# A fitted model's guesses for known or invented materials (not first-principles results)

We ran ML-r2SCAN on Ca4SeF6 [P63mc] and found that its elastic constant C12 is 57 GPa.